Learned estimates of DFT results for possibly hypothetical materials (not first-principles results):

Compound, Symmetry, Method, Hole Frohlich coupling
BeInGaSe4, I-4, ML-r²SCAN+rVV10 and r²SCAN, 0.9
BeBiGaTe4 (beryllium bismuth gallium telluride), I-4, ML-r²SCAN+rVV10 and r²SCAN, 0.6
AgSmSe2, R-3m, ML-r²SCAN+rVV10 and r²SCAN, 1.2
RbLaSe2O8, P-1, ML-r2SCAN, 12
Nd3CoAlS7 (neodymium cobalt aluminum sulfide), P6_3, ML-r2SCAN, 2.6
Be2Si2Sb3P, C2, ML-r2SCAN, 0.05
BeGe2O5, P-1, ML-r2SCAN, 4
CdMg3S4 (cadmium magnesium sulfide), P-43m, ML-r2SCAN, 2.2
MgCdO2 (magnesium cadmium oxide), R3m, ML-r2SCAN, 2.7
BeZnCuGeS2O2, P312, ML-r2SCAN, 1.9
K3NpMo2O10, P-1, ML-r2SCAN, 17
Zn2Si2As3P, C2, ML-r2SCAN, 0.13